Predictions of a model fitted to DFT for materials that may not exist (not simulated directly).

We ran ML-r²SCAN+rVV10 on amorphous Ta59Pb41 oxide (remark: a learned potential made the glass) and found that its gravimetric density is 8.02 g/cm^3. We ran ML-r²SCAN+rVV10 on SiCaOxNy glass (Si:Ca = 65:35, O:N = 95:5) (remark: a learned potential made the glass) and found that its gravimetric density is 2.68 g/cm^3. We ran ML-DFT (r2SCAN) on Co0.48Ti0.38Nb0.06Si0.08 glass (remark: a learned potential made the glass) and found that its gravimetric density is 6.80 g/cm^3. When Al0.5Si0.29Ti0.21O1.75 glass is calculated with ML-r²SCAN+rVV10 (remark: a learned potential made the glass), the gravimetric density is 3.00 g/cm^3. We ran ML-r²SCAN+rVV10 on SiMgYOxNy glass (Si:Mg:Y = 63:31:6, O:N = 47:53) (remark: a learned potential made the glass) and found that its gravimetric density is 3.06 g/cm^3. We ran ML-r²SCAN+rVV10 on amorphous Ag55Te31Se14 (remark: a learned potential made the glass) and found that its gravimetric density is 7.56 g/cm^3. When Hf0.65Si0.19Zr0.16O2 glass is calculated with ML-r²SCAN+rVV10 (remark: a learned potential made the glass), the gravimetric density is 7.47 g/cm^3. We ran ML-r²SCAN+rVV10 on Ge0.06As0.17Se0.77 glass (remark: a learned potential made the glass) and found that its gravimetric density is 4.28 g/cm^3. We ran ML-r²SCAN+rVV10 on NbBaZrOxNy glass (Nb:Ba:Zr = 41:37:22, O:N = 68:32) (remark: a learned potential made the glass) and found that its gravimetric density is 5.20 g/cm^3. We ran ML-r²SCAN+rVV10 on Ba0.44Al0.26B0.23Nb0.07O1.35 glass (remark: a learned potential made the glass) and found that its gravimetric density is 4.28 g/cm^3. When Si0.12As0.17Sb0.05Te0.66 glass is calculated with ML-r²SCAN+rVV10 (remark: a learned potential made the glass), the gravimetric density is 5.15 g/cm^3. We ran ML-r²SCAN+rVV10 on amorphous Al46Sc30La24 oxide (remark: a learned potential made the glass) and found that its gravimetric density is 4.31 g/cm^3.